Estimates, from a fitted model

Parameter used for YK₃Cl₆ — ML-estimated melting point: 1200 K